Surrogate-model predictions

With surrogate r2SCAN+rVV10, we obtain for Pnma Ir2Si(100) on Pnma NiGe(101) a work of interfacial separation of 3.8 J/m^2.
Calculations on Nb3Te(111)/PbS(111) with surrogate r2SCAN+rVV10 (remark: this method failed a lab check: work of separation) yield a work of interfacial separation of 2.3 J/m^2.